# ML estimates (not first-principles results)

| compound | space group | case | functional | remark | result |
|---|---|---|---|---|---|
| amorphous 41.9MgO–38.3SiO₂–13.2B₂O₃–6.6Al₂O₃ (mol%) | - | - | ML-r²SCAN+rVV10 | a learned potential made the glass | density 2.59 g/cm³ |
| tetragonal CuOSeY | P4/nmm, no. 129 | Mg substituting for Y, at the defect's most favorable μ limit | ML-r²SCAN with HSE06 band edges | further charges may be stable | formation energy with Fermi level in mid gap 0.22 eV |
| cubic In₂O₄Sr₅ | Pn3̄m, no. 224 | - | ML-DFT (r2SCAN) | - | phonon-limited resistivity at 300 K 68 μΩ cm |
| cubic Ir₅Rh₄V₄ | I4̄3m, no. 217 | - | ML-DFT (r2SCAN) | - | estimated band gap 0.00 eV |
| orthorhombic BaHgS₂ | Pmc2₁, no. 26 | - | ML-DFT (r2SCAN) | - | static dielectric constant 15.5 |
| a-SiO₂/a-HfO₂ (oxide layer: 50% In + 50% Tm) | - | - | ML-DFT (r2SCAN) | a learned potential made the glass; this method failed a lab check; the HfO2 is largely crystalline | threshold shift -0.167 V |
| Ni(001) coating on YOF(0001) | - | - | ML-r²SCAN+rVV10 with HSE06 band edges | - | electron barrier 2.98 eV |
| rhombohedral As₄HgIn₄Se | R3m, no. 160 | Bi substituting for Se, at the defect's most favorable μ limit | ML-r²SCAN+rVV10 with HSE06 band edges | further charges may be stable | formation energy with Fermi level in mid gap 1.64 eV |
| Cr₃Ga/Si(111) | - | - | ML-r²SCAN with HSE06 band edges | this method failed a lab check | electron barrier 0.44 eV |
| tetragonal BaCl₄Zn(103) slab | I4₁/a, no. 88 | - | ML-DFT (r2SCAN) | - | surface energy 0.27 J/m² |
| rhombohedral Ca₂MnO₆W | R3, no. 146 | at a temperature of 300 K | ML-r²SCAN+U | - | isotopically pure lattice thermal conductivity 3.8 W/(m K) |
| triclinic GaO₃Si | P1, no. 1 | - | ML-r²SCAN+rVV10 | - | bulk modulus 42.1 GPa |
| NbC(100)/single-layer GaTe junction | - | - | ML-r²SCAN+rVV10 | - | unrelaxed work of separation 0.52 J/m² |
| cubic IrNbO₆Sr₂(221) slab | Fm3̄m, no. 225 | - | ML-r²SCAN+rVV10 | - | surface energy 1.88 J/m² |
| monolayer MoTe2 on TaS2 | - | - | ML-r²SCAN+rVV10 | - | unrelaxed work of separation 0.36 J/m² |
| amorphous Hf88N7Si5 oxide | - | - | ML-r²SCAN with HSE06's shift | a learned potential made the glass; this method failed a lab check | estimated Tauc gap 4.97 eV |
| HgMg4O5 | C2 | - | ML-r²SCAN+U | - | estimated band gap 1.50 eV |
| rhombohedral La₅MgSr₅TiZn₈ | R3̄, no. 148 | Zn/Mg site exchange, charge: 0 | ML-DFT (r2SCAN) | - | energy to exchange two nearby atoms -0.03 eV |
| monoclinic As₄Co₂Ga₂Hf₂Ti | Pm, no. 6 | - | ML-hybrid DFT (HSE06) | - | estimated band gap 0.00 eV |
| CsK2TcBr8 | C2/m | - | ML-r²SCAN+rVV10 | - | electron effective mass 1.77 electron masses |
| Ir(111) coating on YAlO₃(010) | - | - | ML-r²SCAN+rVV10 | this method failed a lab check | work of separation 1.96 J/m² |
| InN(101̄0) on cubic ZrO₂(111) | - | - | ML-r²SCAN+rVV10 with HSE06 band edges | - | valence offset (film less substrate) 1.77 eV |
| amorphous Zn₁₂As₃₅S₁₂Se₄₁ | - | - | ML-r²SCAN+rVV10 | a learned potential made the glass | density 4.29 g/cm³ |
| hexagonal BeSe(112̄0) slab | P6₃mc, no. 186 | from the bulk band edges | ML-hybrid DFT (HSE06) | - | ionization energy 6.37 eV |
| cubic LiOsSiTa | F4̄3m, no. 216 | Os self-interstitial | ML-hybrid DFT (HSE06) | further charges may be stable | transition level above valence band (+1/0) 0.88 eV |
| orthorhombic Li₂PtS₂ | Cmc2₁, no. 36 | - | ML-DFT (r2SCAN) | - | electronic permittivity 6.63 |
| Cs3Ag3Sb2 | R-3m | Cd on Ag's site | ML-r²SCAN with HSE06 band edges | further charges may be stable | transition level above valence band (0/-1) 1.51 eV |
| amorphous 45.6TeO₂–43.3PbO–6.1Bi₂O₃–5Al₂O₃ (mol%) | - | - | ML-r²SCAN+rVV10 | a learned potential made the glass | Young's modulus 33.7 GPa |
| Tl2N2W3O12 | P213 | - | ML-DFT (r2SCAN) | - | electron effective mass 15.4 electron masses |
| orthorhombic LaMn₂NSi | Cmcm, no. 63 | Mn/Si site exchange, charge: 0 | ML-DFT (r2SCAN) | - | energy to exchange two nearby atoms 2.34 eV |
| tetragonal AsGaO₄(112) slab | I4₁md, no. 109 | - | ML-DFT (r2SCAN) | - | ionization energy 7.94 eV |
| Ta5Ga2As | Fmmm | - | ML-DFT (r2SCAN) | - | bulk modulus 203 GPa |